# Approximate values from a learned model for possibly hypothetical materials (not calculations)

Within ML-r2SCAN with hybrid band edges, the InAs/a-Pr0.8Ta0.2O1.7 interface (remark: a learned potential made the glass; this method failed a lab check; 4f levels left out) is found to have an electron barrier of 3.30 eV. The neutral Zn vacancy (V_Zn) in TmZnAgIn intermetallic (No. 216) (under zinc-rich conditions) was studied in ML-r2SCAN meta-GGA, where its formation energy equals 0.32 eV. non-crystalline C50H20N8Zr22 (ρ = 2.250 g/cm³) was studied in ML-r2SCAN+rVV10 (remark: a learned potential made the glass), where its Young's modulus equals 179 GPa. barium radium calcium sulfide (BaRaCa6S8) (No. 15) was studied in ML-r2SCAN meta-GGA, where its electronic permittivity by r2SCAN equals 4.53. C9H12O5 (No. 4) was studied in ML-r2SCAN meta-GGA, where its mean electron effective mass equals 7.9 electron masses. Within ML-r2SCAN+rVV10 with HSE06 band edges, 1L SnSe contacted by Cu (100) (remark: this method failed a lab check) is found to have an electron barrier of 0.57 eV. Within ML-HSE06 + SOC, the junction between GaAs and In0.9375Ga0.0625As0.375P0.625 on GaAs(001) (remark: this method failed a lab check) is found to have an electron barrier from the first layer into the second of -0.31 eV. a-B11Nb13Ti76 was studied in ML-r2SCAN meta-GGA (remark: a learned potential made the glass), where its density equals 5.14 g/cm³. Within ML-r2SCAN meta-GGA, strontium nickel sulfide (SrNiS2) (No. 63) (remark: without LO-TO splitting) is found to have a highest zone-center phonon frequency of 356 cm⁻¹. La8Y4S9Br9N3 (No. 2) was studied in ML-HSE06 hybrid DFT, where its electronic permittivity equals 4.97. Within ML-HSE06 hybrid DFT, non-crystalline Sr0.47Si0.45Al0.08O1.49 (remark: a learned potential made the glass) is found to have a predicted gap with tail states of 5.28 eV. Within ML-r2SCAN meta-GGA, indium lutetium nitride (InLu3N4) (No. 8) is found to have a mean lattice thermal conductivity with one isotope of each element at 300 K by the Boltzmann equation in r2SCAN of 26.3 W/(m K). Within ML-HSE06 + SOC, MgS0.125Se0.875/In0.125Ga0.875As on GaAs(110) (remark: this method failed a lab check) is found to have a hole barrier from the first layer into the second of -1.89 eV. non-crystalline Y0.48Si0.33Ta0.19O1.855 was studied in ML-r2SCAN meta-GGA (remark: a learned potential made the glass), where its formation energy equals -3.35 eV/atom. Within ML-r2SCAN+rVV10, fcc Cu (100)/tetragonal Ba3In2O6 (001) (remark: this method failed a lab check) is found to have a work of separation of 1.02 J/m². An Al dopant on a Ti site (Al_Ti) in indium titanium oxide (In2Ti2O7) (No. 12) (under the most favorable growth conditions for the defect) was studied in ML-r2SCAN with HSE06 band edges (remark: further charges may be stable), where its formation energy with Fermi level in mid gap equals 0.54 eV.